interface of Na0.5K0.5NbO3 with LaScO3, strained to LaScO3 (001) by an ML model of a dielectric-dependent hybrid + spin-orbit coupling (remark: this method failed a lab check) => hole barrier from the first layer into the second 0.29 eV
interface of Pb0.5Ca0.5HfO3 with KNbO3, strained to PbHfO3 (001) by an ML model of a dielectric-dependent hybrid + spin-orbit coupling (remark: this method failed a lab check) => hole barrier from the first layer into the second 0.63 eV
interface of KNbO3 with BiScO3, strained to Ba0.5Pb0.5HfO3 (001) by an ML model of a dielectric-dependent hybrid + spin-orbit coupling (remark: this method failed a lab check) => hole barrier from the first layer into the second -0.19 eV
interface of β-Ga1.25Bi0.75O3 with β-Al1.25In0.25Ga0.5O3, strained to β-AlIn0.25Ga0.75O3 (010) by an ML model of a dielectric-dependent hybrid + spin-orbit coupling (remark: this method failed a lab check) => hole barrier from the first layer into the second 1.00 eV
interface of KSbO3 with Sr0.5Pb0.5Hf0.5Ti0.5O3, strained to K0.5Ag0.5NbO3 (001) by an ML model of a dielectric-dependent hybrid + spin-orbit coupling (remark: this method failed a lab check) => hole barrier from the first layer into the second -1.43 eV
interface of Ba0.5Sr0.5Ti0.5Ge0.5O3 with KTaO3, strained to PbZr0.5Ti0.5O3 (001) by an ML model of a dielectric-dependent hybrid + spin-orbit coupling (remark: this method failed a lab check) => hole barrier from the first layer into the second 0.27 eV
interface of SrGeO3 with LaSc0.5Al0.5O3, strained to KTaO3 (001) by an ML model of a dielectric-dependent hybrid + spin-orbit coupling (remark: this method failed a lab check) => hole barrier from the first layer into the second 0.12 eV
interface of β-Ga0.75Al1.25O3 with β-Ga2O3, strained to β-Al1.5In0.5O3 (010) by an ML model of a dielectric-dependent hybrid + spin-orbit coupling (remark: this method failed a lab check) => hole barrier from the first layer into the second -0.07 eV